F-43m BeSe(110) on Pnma YF3(010) by ML-r2SCAN+rVV10 with HSE06 band edges → valence band discontinuity ΔE<sub>v</sub> (positive if higher in the film) 5.62 eV
NaF (100)/trigonal SiO<sub>2</sub> (10-10) interface by ML-r2SCAN+rVV10 with HSE06 band edges → valence band discontinuity ΔE<sub>v</sub> (positive if higher in the film) -0.85 eV